Estimates, from a fitted model

For each compound: ML-estimated band gap [eV]; ML-estimated total thermal conductivity [W/(m K)]; ML-estimated volume per atom [Å³]
orthorhombic Rb$_{2.8}$Gd$_2$Cu$_{1.2}$Se$_5$ (Pnnm) is 2.03 0.81 29.0
EuHoCuS$_3$ is 1.92 1.39 21.5
La2MgS4 is 2.87 1.51 23.4
Yb$_2$RbI$_7$ is 2.59 0.55 43.6
AgLaGeS$_4$ is 2.85 0.81 23.0
NaCdP is 1.07 2.43 21.6
HfS$_{0.91}$Se$_{1.09}$ is 1.49 5.8 23.8
BaSn(FeO3)2 (R-3) is 2.01 3.58 13.40
SrAg$_2$SiSe$_4$ is 1.60 0.499 24.7
Ga$_3$GeAg$_3$Se$_8$ is 1.87 0.54 24.3
RbMg$_4$In$_5$Te$_{12}$ is 1.61 0.80 34.4
CaTeMo2O9 (P21) is 3.29 1.37 13.86
monoclinic Mn$_2$FeO$_3$(AsO$_4$) (Cm) is 1.84 3.26 11.78
Y$_{0.75}$La$_{1.25}$Ga$_{0.33}$BiS$_5$ is 1.54 0.68 23.7
triclinic P$_2$Tl$_4$S$_{11}$ (P$\bar{1}$) is 2.29 0.77 25.7
Cu0.8Ag0.2AuSe4 is 0.56 1.35 22.1